Within ML-r2SCAN+rVV10 with HSE06 band edges, Al₃Sc (111) on Sr₂TiO₄ (001) is found to have a Schottky barrier height for electrons of -0.09 eV. Ga (010) on CaF₂ (110) was studied in ML-r2SCAN+rVV10 with HSE06 band edges, where its Schottky barrier height for electrons equals 4.18 eV. Within ML-r2SCAN+rVV10 with HSE06 band edges, Mo (110) on KCl (001) is found to have a Schottky barrier height for electrons of 2.04 eV. Within ML-r2SCAN+rVV10 with HSE06 band edges, Co(0001) on YTaO4(−111) (M′-fergusonite structure) is found to have a Schottky barrier height for electrons of 1.86 eV. Within ML-r2SCAN+rVV10 with HSE06 band edges, Sn(100) on Sr-ended SrZrO3(101) (orthorhombic perovskite structure) is found to have a Schottky barrier height for electrons of 1.56 eV. Cu (111) on NaF (110) was studied in ML-r2SCAN+rVV10 with HSE06 band edges, where its Schottky barrier height for electrons equals 3.72 eV. Within ML-r2SCAN+rVV10 with HSE06 band edges, Os (0001) on ZnO (11−20) is found to have a Schottky barrier height for electrons of 0.21 eV. Within ML-r2SCAN+rVV10 with HSE06 band edges, Ir (001) on YF₃ (111) is found to have a Schottky barrier height for electrons of 4.84 eV. Within ML-r2SCAN+rVV10 with HSE06 band edges, Fe (110) on Ta₃N₅ (011) is found to have a Schottky barrier height for electrons of 0.18 eV. Within ML-r2SCAN+rVV10 with HSE06 band edges, Bi(0001) on Y2SiO5(−111) (X2 oxyorthosilicate structure) is found to have a Schottky barrier height for electrons of 3.33 eV. Within ML-r2SCAN+rVV10 with HSE06 band edges, Pt (001) on CeO₂ (111) is found to have a Schottky barrier height for electrons of 0.96 eV. Sb (0001) on baddeleyite-structured ZrO₂ (001) was studied in ML-r2SCAN+rVV10 with HSE06 band edges, where its Schottky barrier height for electrons equals 1.53 eV. Cd (0001) on baddeleyite-structured ZrO₂ (001) was studied in ML-r2SCAN+rVV10 with HSE06 band edges, where its Schottky barrier height for electrons equals 0.91 eV. Pt (001) on ZnWO₄ (010) was studied in ML-r2SCAN+rVV10 with HSE06 band edges, where its Schottky barrier height for electrons equals 1.19 eV. Rh (001) on PbO (001) was studied in ML-r2SCAN+rVV10 with HSE06 band edges, where its Schottky barrier height for electrons equals 0.85 eV. Within ML-r2SCAN+rVV10 with HSE06 band edges, Rh (001) on K-ended KMgF₃ (001) is found to have a Schottky barrier height for electrons of 5.71 eV.